Estimated by a model fitted to DFT

crystal; functional; remark; W_sep [J/m²]
I-42d AgAlS2(101) on Fm-3m CaO(100); ML-predicted r2SCAN+rVV10; -; 0.87
film of B1 KF(100) on rhombohedral RbNdS2(10-14); ML-predicted r2SCAN+rVV10; -; 0.4
Pm-3m ScAl3(100) on Pm-3m CsPbBr3(100); ML-predicted r2SCAN+rVV10; this method failed a lab check: work of separation; 1.06
I4/mmm HfH2(101) on C2/c Cu6Sn5(001); ML-predicted r2SCAN+rVV10; -; 1.92